Approximate values from a learned model for real and hypothetical materials (not first-principles results)

Co3Ni gate electrode on ZrO2, with 2 interfacial O atoms per nm² by ML-r2SCAN (remark: a learned potential made the glass; this method failed a lab check) → metal gate effective work function 4.6 eV
ReSi gate electrode on Al2O3 by ML-r2SCAN (remark: a learned potential made the glass; this method failed a lab check) → metal gate effective work function 4.1 eV
C16H14NPS2 [#7] by ML-r²SCAN+rVV10 → hole eff. mass 9 mₑ
GeS [Pnma], Ge migration by the vacancy mechanism, charge: 2, path: the easiest by ML-HSE06 on a learned potential's paths → diffusion barrier 0.9 eV
AuInNa6Se14 [#4] by ML-r²SCAN+rVV10 → estimated band gap 1.1 eV
Zn2NiSe2 [#72] by ML-PBEsol → estimated band gap 0.0 eV
MgCu8Sn3 [P3m1] by ML-r2SCAN → bulk modulus K 111 GPa
C2/c CaGa4O7(20-1) on F-43m AlSb(110) by ML-r²SCAN+rVV10 with HSE06 band edges → valence-band offset (CaGa4O7 minus AlSb) -3.1 eV
Ac6TlZnPt16 [R3], (0001) surface by ML-PBEsol → surface formation energy 1.2 J/m2
GaTh2Hf3N3 [Cmcm] by ML-r2SCAN → formation enthalpy -1.4 eV per atom
Ti2Pd on O-terminated diamond(110) by ML-r²SCAN with HSE06 band edges (remark: this method failed a lab check) → n-type Schottky barrier 2.8 eV
Nb2Zn2Cd4Si2O15 [P4/mmm] by ML-HSE06 → estimated band gap 3.4 eV
amorphous tin zirconium titanium indium oxide (Zr/(Sn+Zr+Ti+In) = 0.22, Ti/(Sn+Zr+Ti+In) = 0.2, In/(Sn+Zr+Ti+In) = 0.06) by ML-r²SCAN with HSE06's shift (remark: a learned potential made the glass; this method failed a lab check) → estimated band gap energy by the Tauc method 3.7 eV
a-LaSiYTaON (14.6 at.% La, 14.3 at.% Si, 4.5 at.% Y, 4.1 at.% Ta, 52.5 at.% O and 10 at.% N) by ML-r2SCAN (remark: a learned potential made the glass) → E_form -3.1 eV per atom
tin in silver at 850 K by ML-r2SCAN → grain boundary segregation free energy -0.1 eV
Mg4Ga3NiPtRh4 [Cmcm] by ML-r2SCAN → unscreened plasma frequency 4.4 eV
Li(110)/fluorite-structured PbF2(111) interface by ML-r²SCAN+rVV10 (remark: this method failed a lab check) → separation work 1.3 J/m2
ZrCs2Ge2O7(11-1) surface [#15] by ML-r2SCAN → surface formation energy 0.7 J/m2
Rb2GeF6 [#225], Vac_F by ML-DD-RSH-CAM (remark: further charges may be stable) → transition level ε(-1/0) measured from the VBM 9.3 eV
amorphous silicon niobium zirconium barium oxide (Nb/(Si+Nb+Zr+Ba) = 0.24, Zr/(Si+Nb+Zr+Ba) = 0.14, Ba/(Si+Nb+Zr+Ba) = 0.08) by ML-r²SCAN+rVV10 (remark: a learned potential made the glass) → modulus of elasticity in tension 63 GPa
interface of GaAsSb (Sb fraction 0.5625) with In0.4375Al0.5625As0.875Sb0.125, strained to InP (001) by ML-HSE06 + SOC (remark: this method failed a lab check) → valence-band offset (GaAs0.4375Sb0.5625 minus In0.4375Al0.5625As0.875Sb0.125) 0.6 eV
In3Sc5La [#193] by ML-r2SCAN → formation enthalpy -0.4 eV per atom
IrLa2Rb2O7 [#167] by ML-r2SCAN → bulk modulus K 81 GPa
GaRu3(111) surface [#221] by ML-RPBE → WF 4.7 eV